Machine-learning estimates, not calculations

- cubic AgBr(100)/trigonal SrZn2P2(10-11) interface: ML-predicted r2SCAN+rVV10 work of separation per unit area 0.9 J m⁻²
- Co(0001) on CaMoO4(001) (scheelite structure): ML-predicted r2SCAN+rVV10 (remark: this method failed a lab check: a work of adhesion's change between two substrates) interface separation energy 1.1 J m⁻²
- hexagonal C(0001)/orthorhombic SrCaGe(001) interface: ML-predicted r2SCAN+rVV10 (remark: this method failed a lab check: work of separation) work of separation per unit area 0.6 J m⁻²
- body-centered cubic Mo(110)/TiO2(112) (I41/amd) interface: ML-predicted r2SCAN+rVV10 (remark: this method failed a lab check: work of separation) work of separation per unit area 1.9 J m⁻²
- Rh(001)/TaN-terminated Ta2N(−12−11) (ε-Fe2N structure): ML-predicted r2SCAN+rVV10 (remark: this method has passed no lab check, and failed one on pairs that react) interface separation energy 5.7 J m⁻²
- hexagonal Hf(10-10)/monoclinic Ni3Sn4(100) interface: ML-predicted r2SCAN+rVV10 work of separation per unit area 4.1 J m⁻²
- rhombohedral LiPb(11-20)/cubic BAs(110) interface: ML-predicted r2SCAN+rVV10 (remark: this method failed a lab check: work of separation) work of separation per unit area 1.1 J m⁻²
- Os(0001)/LaScO3(100) (orthorhombic perovskite structure): ML-predicted r2SCAN+rVV10 (remark: this method failed a lab check: a work of adhesion's change between two substrates) interface separation energy 1.7 J m⁻²
- Pb(001)/KMgF3(110) (cubic perovskite structure): ML-predicted r2SCAN+rVV10 (remark: this method failed a lab check: a work of adhesion's change between two substrates) interface separation energy 0.3 J m⁻²
- Nb(110) on Ti-ended PbTiO3(100) (tetragonal perovskite structure): ML-predicted r2SCAN+rVV10 (remark: this method failed a lab check: a work of adhesion's change between two substrates) interface separation energy 2.5 J m⁻²
- face-centered cubic Pt(110)/rhombohedral CuRhO2(01-12) interface: ML-predicted r2SCAN+rVV10 (remark: this method failed a lab check: work of separation) work of separation per unit area 2.4 J m⁻²
- trigonal CaCd2Sb2(10-11)/tetragonal Bi2O2Te(112) interface: ML-predicted r2SCAN+rVV10 work of separation per unit area 0.7 J m⁻²
- hexagonal YSi2(10-11)/NaCl-type InTe(111) interface: ML-predicted r2SCAN+rVV10 work of separation per unit area 0.9 J m⁻²
- tetragonal FeNi(101)/orthorhombic TiSi(110) interface: ML-predicted r2SCAN+rVV10 work of separation per unit area 3.3 J m⁻²
- L12 TmIn3(110)/hexagonal Zr5Ge3(10-10) interface: ML-predicted r2SCAN+rVV10 work of separation per unit area 2.7 J m⁻²
- Al(111)/Pd2Si(11−21) (Fe2P structure): ML-predicted r2SCAN+rVV10 (remark: this method has passed no lab check, and failed one on pairs that react) interface separation energy 2.7 J m⁻²
- I4/mcm Mo5Si3(100) on P-31c Ti3O(10-10): ML-predicted r2SCAN+rVV10 work of separation per unit area 4.3 J m⁻²
- hexagonal Na3P(0001)/trigonal MgI2(0001) interface: ML-predicted r2SCAN+rVV10 work of separation per unit area 0.2 J m⁻²
- cubic Rb2Se(111)/orthorhombic SrCO3(100) interface: ML-predicted r2SCAN+rVV10 work of separation per unit area 0.3 J m⁻²
- I4/mmm TiAl3(001) on P21/c Pd7Se2(10-1): ML-predicted r2SCAN+rVV10 work of separation per unit area 4.1 J m⁻²
- B2 NdHg(100)/cubic ScSb(100) interface: ML-predicted r2SCAN+rVV10 work of separation per unit area 1.5 J m⁻²
- orthorhombic MgTi2O5(110)/ε-ZnO2H2(001) interface: ML-predicted r2SCAN+rVV10 work of separation per unit area 1.4 J m⁻²
- cubic CoGa(110)/rhombohedral Bi2Se3(0001) interface: ML-predicted r2SCAN+rVV10 (remark: this method failed a lab check: work of separation) work of separation per unit area 0.8 J m⁻²
- Fm-3m DyH2(110) on Fm-3m AgBr(110): ML-predicted r2SCAN+rVV10 (remark: this method failed a lab check: work of separation) work of separation per unit area 1.4 J m⁻²
- I41/a CaWO4(001) on Fm-3m HoN(100): ML-predicted r2SCAN+rVV10 work of separation per unit area 0.8 J m⁻²
- Mn5Si3-type Y5Si3(10-10)/tetragonal Mo2N(001) interface: ML-predicted r2SCAN+rVV10 work of separation per unit area 3.1 J m⁻²
- monoclinic TaON(100)/rhombohedral ZnPdF6(01-12) interface: ML-predicted r2SCAN+rVV10 work of separation per unit area 1.4 J m⁻²
- NaCl-type LiI(111)/cubic InP(110) interface: ML-predicted r2SCAN+rVV10 work of separation per unit area 0.3 J m⁻²
- cubic GeTe(100)/cubic TiPtSn(110) interface: ML-predicted r2SCAN+rVV10 work of separation per unit area 1.8 J m⁻²
- Fd-3m Si(100) on Cmc21 Rb2Se3(010): ML-predicted r2SCAN+rVV10 work of separation per unit area 0.8 J m⁻²
- hexagonal Hf5Si3(10-10)/half-Heusler YPtSb(110) interface: ML-predicted r2SCAN+rVV10 (remark: this method failed a lab check: work of separation) work of separation per unit area 2.9 J m⁻²
- Ca(001)/Hf-terminated SrHfO3(101) (orthorhombic perovskite structure): ML-predicted r2SCAN+rVV10 (remark: this method failed a lab check: a work of adhesion's change between two substrates) interface separation energy 1.2 J m⁻²